Estimates for ideal, clean interfaces

Q: What does ML-r2SCAN+rVV10 give for a film of tetragonal HfSiS (001) on tetragonal ZrSiS (001)?
A: The work of separation is 1.26 J/m².

Q: What does ML-r2SCAN+rVV10 give for a film of tetragonal Pt₃Ge (112) on monoclinic Sr₂B₂O₅ (001) (remark: this method failed a lab check: work of separation)?
A: The work of separation is 1.23 J/m².

Q: What does ML-r2SCAN+rVV10 give for a film of marcasite-type CuSe₂ (101) on stannite Cu₂CdSnTe₄ (001) (remark: this method failed a lab check: work of separation)?
A: The work of separation is 0.55 J/m².

Q: What does ML-r2SCAN+rVV10 give for a film of orthorhombic Ti₉Se₂ (010) on orthorhombic YGe (111)?
A: The work of separation is 1.85 J/m².

Q: What does ML-r2SCAN+rVV10 give for a film of cubic LuPd (110) on monoclinic NbAs₂ (001)?
A: The work of separation is 3.28 J/m².

Task: estimate the ML-r2SCAN+rVV10 result for a film of cubic FeRh (100) on rhombohedral NaInS₂ (101̄4) (remark: this method failed a lab check: work of separation).
Answer: work of separation 1.95 J/m²

Task: estimate the ML-r2SCAN+rVV10 result for Fm-3m ZrC(100) on P4/mmm K2PdCl4(111) (remark: this method failed a lab check: work of separation).
Answer: work of separation 0.57 J/m²

Task: estimate the ML-r2SCAN+rVV10 result for a film of pyrochlore La₂Zr₂O₇ (110) on orthorhombic CaTiO₃ (001).
Answer: work of separation 1 J/m²

Q: What does ML-r2SCAN+rVV10 give for P42/mnm V8N(100) on Fm-3m Rb2Te(110) (remark: this method failed a lab check: work of separation)?
A: The work of separation is 1.14 J/m².

Task: estimate the ML-r2SCAN+rVV10 result for a film of orthorhombic IrSi (101) on CsCl-type SmRh (111).
Answer: work of separation 3.54 J/m²

Task: estimate the ML-r2SCAN+rVV10 result for a film of cubic YZn (111) on tetragonal Hf₃Si₂ (100).
Answer: work of separation 3.03 J/m²

Q: What does ML-r2SCAN+rVV10 give for P4/mbm Nb3B2(110) on R32 Ni3S2(21-31)?
A: The work of separation is 3.74 J/m².